Learned estimates of DFT results for known or invented materials.

Within ML-r2SCAN+rVV10 and r2SCAN, Sr4Ag4GeSe4 (space group R-3m) is found to have an electron polaron mass of 0.23 m_e.